Machine-learned estimates follow: all values approximate what the named method would give, and none is a calculation or measurement. Some random noise has been added.

Property: pair binding energy (neutral charge states, negative if unbound); system: Al substituting for Si and Au occupying one Si site on neighbouring sites in Si (Fd-3m); ML-predicted HSE06 value: 0.96 eV.
For germanium containing the S interstitial attached to a dopant-vacancy complex of composition Si3V (remark: all defects neutral), ML-predicted HSE06 gives the interstitial-to-cluster binding energy as about 4.0 eV.
Using ML-predicted HSE06, we find that the association energy (energy released on pairing, with all species neutral) for the B_i defect and the Ca-on-Ge substitution side by side in SiGe, ordered as zinc blende (the real alloy is random) is 3.5 eV.
The trapping energy (energy released when the neutral cluster binds one more neutral interstitial) that ML-predicted HSE06 assigns to the Se2V complex in Si after capturing the Fe interstitial is 2.32 eV.
Next is the defect in germanium made by adding a single Pt interstitial to the vacancy-dopant cluster SeV, where ML-predicted HSE06 puts the trap binding energy (last interstitial only, all species neutral, positive if trapped) at 3.7 eV.
Next is SiGe, ordered as zinc blende (the real alloy is random) containing a single Br atom replacing Si and the Sc-on-Si substitution as nearest neighbours, where ML-predicted HSE06 puts the neutral binding energy (referenced to the two isolated neutral defects, positive if pairing is favoured) at 1.0 eV.
